Machine-learning estimates, not calculations

At the surrogate r2SCAN+rVV10 level, a KBiS₂(101̄4) [R3̄m]/Ag₃PO₄(100) [P4̄3n] stack shows a W_sep of 0.8 J/m2. According to surrogate r2SCAN+rVV10, P63/m Nb3S4(11-20) on Pnma IrGe(001) has a W_sep of 1.4 J/m2. According to surrogate r2SCAN+rVV10, a Ti₆O(0001) [P3̄1c]/MgB₂(0001) [P6/mmm] stack has a W_sep of 8.4 J/m2. According to surrogate r2SCAN+rVV10, an YSb(100) [Fm3̄m]/NiSi(111) [Pnma] stack has a W_sep of 2 J/m2. According to surrogate r2SCAN+rVV10, P63/mmc Ti3Al(0001) on Fm-3m Ir2P(110) has a W_sep of 4.9 J/m2. According to surrogate r2SCAN+rVV10, a NbB₂(112̄0) [P6/mmm]/Y₅Si₃(0001) [P6₃/mcm] stack has a W_sep of 2.8 J/m2. At the surrogate r2SCAN+rVV10 level, a MoO₃(100) [Pnma]/AlP(100) [F4̄3m] stack shows a W_sep of 1.6 J/m2. According to surrogate r2SCAN+rVV10, a LaMg₂(111) [Fd3̄m]/Ga(111) [Cmce] stack has a W_sep of 2.5 J/m2. At the surrogate r2SCAN+rVV10 level, a NaCl(110) [Fm3̄m]/Si(110) [Fd3̄m] stack shows a W_sep of 0.6 J/m2. According to surrogate r2SCAN+rVV10, a Sn(110) [I4₁/amd]/CsF(110) [Fm3̄m] stack (remark: this method failed a lab check: work of separation) has a W_sep of 0.4 J/m2. According to surrogate r2SCAN+rVV10, a HgIn(011̄2) [R3̄m]/ZnSb₂O₆(100) [P4₂/mnm] stack (remark: this method failed a lab check: work of separation) has a W_sep of 1.2 J/m2. At the surrogate r2SCAN+rVV10 level, Fd-3m Ti2C(111) on P-6m2 InSe(0001) (remark: this method failed a lab check: work of separation) shows a W_sep of 2.7 J/m2.